Approximate values from a learned model for possibly hypothetical materials

| Formula | Symmetry | Functional | Estimated E_gap [eV] |
|---|---|---|---|
| Ca3CoS6 | C2 | ML-HSE06 hybrid DFT | 0.89 |
| LiCuO2In4 | R3m | ML-HSE06 hybrid DFT | 0.00 |
| IrInAg₂S₄ | C2 | ML-HSE06 hybrid DFT | 1.38 |
| Li4Ca3Si2N6 | C2/m | ML-DD-r²SCANH | 4.57 |
| BaGaYO₃F₂ | P6₃/m | ML-HSE06 hybrid DFT | 6.27 |
| Li₂S₂O₆·2H₂O | Pnma | ML-HSE06 hybrid DFT | 7.64 |
| AlNiHfLi | F4̄3m | ML-HSE06 hybrid DFT | 1.01 |
| BeMg₂TeSe₂ | P3m1 | ML-HSE06 hybrid DFT | 2.76 |
| Bi₆MgSb₃Te₅ | R3̄m | ML-HSE06 hybrid DFT | 0.00 |
| Co₂Ti₃Sc | Pmc2₁ | ML-HSE06 hybrid DFT | 0.00 |
| Cu₇SiSn₃Pd₂₄ | I4/mmm | ML-HSE06 hybrid DFT | 0.00 |
| Ac2Ta2NbInO11 | P21/c | ML-DD-r²SCANH with spin-orbit coupling | 3.02 |
| CdK₂Rb₄P₂Te | R3̄m | ML-HSE06 hybrid DFT | 1.55 |
| In₂GeS | R3̄m | ML-HSE06 hybrid DFT | 0.00 |
| ScInO₄ | P2/c | ML-HSE06+D3 | 4.57 |
| VRb₂Cl₄ | I4/mmm | ML-HSE06 hybrid DFT | 4.08 |